- Mg3PBr3 [P3, no. 143]: ML-r²SCAN+rVV10 (remark: without LO-TO splitting) highest-frequency Γ mode without LO–TO splitting 412 cm⁻¹
- Ti3Fe8O18 [C2/m, no. 12]: ML-r²SCAN+U+rVV10 (remark: without LO-TO splitting) highest-frequency Γ mode without LO–TO splitting 790 cm⁻¹
- Tb2CdS2O14Te2 [P-1, no. 2]: ML-r²SCAN+U (remark: without LO-TO splitting) highest-frequency Γ mode without LO–TO splitting 1170 cm⁻¹
- AlSb [P63mc, no. 186]: ML-r²SCAN+rVV10 (remark: without LO-TO splitting) highest-frequency Γ mode without LO–TO splitting 334 cm⁻¹
- IrCaBa3O6 [R-3c, no. 167]: ML-PBEsol+U (remark: without LO-TO splitting) highest-frequency Γ mode without LO–TO splitting 574 cm⁻¹
- Po3Se2Te4 [P4332, no. 212]: ML-r²SCAN+rVV10 (remark: without LO-TO splitting) highest-frequency Γ mode without LO–TO splitting 165 cm⁻¹
- Co11Ba3P2O23 [P-1, no. 2]: ML-r²SCAN+U (remark: without LO-TO splitting) highest-frequency Γ mode without LO–TO splitting 950 cm⁻¹
- Bi12PbO20 [I23, no. 197]: ML-r2SCAN (remark: without LO-TO splitting) highest-frequency Γ mode without LO–TO splitting 641 cm⁻¹